Estimates, from a fitted model

Columns: ML-estimated stiffness coefficient C13 [GPa]; ML-estimated highest optical mode frequency [cm⁻¹]; ML-estimated mean atomic volume [Å³/atom]
Bi1.74Sr0.26CuO4 | 41.8 620 14.58
Ge0.99Se0.01O2 | 77 920 11.36
Fe4O8Te | 103 800 11.88
Hf2As2S | 69 310 19.68
ClC3 | 7.0 2000 15.56
Ni0.9Nb0.1O | 124 590 9.63
Hf0.7Zr0.3B1.97 | 123 820 9.97
Zn2Ga | 53 210 16.10
Ce0.3La0.7Te1.95 | 33.0 160 31.2
BaCl | 14.6 140 32.5
BiPSe4 | 15.7 450 27.0
Te6Hf3CdSe | 20.8 200 29.7
Sr(HO)2 | 10.4 3900 11.96
KO0.1N2.9 | 10.9 2100 16.68
La1.8Sr0.2CuO4 | 99 600 13.53
Co0.96Mn0.04O2H2 | 29.5 3700 8.05